Estimated by a model fitted to DFT

Crystal	Symmetry	Case	Theory	Kinetic barrier to long-range diffusion [eV]
SiC	F-43m	O_Si-V_Si pair in charge state +2, 3C	surrogate r2SCAN	6.98